{"compound": "Ra2PbZrO6", "space_group": "P-1", "system": "neutral vacant O site, O-rich conditions", "method": "ML-r2SCAN", "formation energy [eV]": 2.57}
{"compound": "Fm-3m Xe(100)/F-43m InP(100) interface, lattice match 2", "method": "ML-r2SCAN+rVV10 with HSE06 band edges", "valence offset (film less substrate) [eV]": -3.17}
{"compound": "SrRh", "space_group": "Cmcm", "method": "ML-PBEsol + spin-orbit coupling", "phonon-limited resistivity at 300 K [μΩ cm]": 30.1}
{"compound": "F-43m SiC(110)/P63mc AlN(11-20) interface", "method": "ML-r2SCAN+rVV10 with HSE06 band edges", "valence offset (film less substrate) [eV]": 1.70}
{"compound": "amorphous Te62P25Ti13 oxide", "method": "ML-r2SCAN+rVV10", "remark": "a learned potential made the glass", "formation energy [eV/atom]": -1.68}
{"compound": "BL LuAgP2Se6", "method": "ML-r2SCAN+rVV10", "remark": "this method failed a lab check", "work of separation [J/m²]": 0.256}
{"compound": "a-Mg0.58Ti0.33Zr0.09O1.42", "method": "ML-r2SCAN+rVV10", "remark": "a learned potential made the glass", "formation energy [eV/atom]": -3.17}
{"compound": "LaZnGa3SbRh2", "space_group": "P3m1", "method": "ML-r2SCAN", "shear modulus [GPa]": 34.1}